Machine-learning estimates, not calculations

estimated r2SCAN+rVV10 gives the Cu (110) (Fm-3m)/Au (111) (Fm-3m) interface a work of separation of 2.96 J m⁻².
estimated r2SCAN+rVV10 predicts that the Er (0001) (P63/mmc)/Sr4P2O (101) (I4/mmm) interface (remark: this method failed a lab check: work of separation) has a work of separation of 1.3 J m⁻².